Estimated by a model fitted to DFT

ML-HSE06 gives a vacant C site beside In in place of one Si atom in 4H-SiC in P63mc a fixed-charge binding energy for In_Si(-1) + v_C(+2) → In_Si–v_C(+1) of 2.55 eV. ML-estimated HSE06 predicts that the nearest-neighbour pair of an empty O lattice site and the Sn-on-Hf substitution in polar orthorhombic HfO2 has a binding energy of the pair in charge state -1 of 1.68 eV. ML-predicted HSE06 gives Au on Si's site next to Sn on Si's site in silicon a binding energy (positive if they attract) (Au_Si(+1) + Sn_Si(0) → Au_Si–Sn_Si(+1)) of 0.29 eV. ML-estimated HSE06 gives Ge at a site normally held by Al directly beside Cu at an interstitial site in θ-Al2O3 in C2/m a fixed-charge binding energy for Ge_Al(+1) + Cu_i(+1) → Ge_Al–Cu_i(+2) of -0.47 eV.